Formula  Theory  Remark  ΔV$_{th}$ [V]
a-SiO$_{2}$/a-HfO$_{2}$ interface with NbO_x interlayer (Nb dose 3.6×10¹⁴ cm⁻²)  ML-r2SCAN meta-GGA  a learned potential made the glass; this method failed a lab check; the HfO2 is largely crystalline  -0.238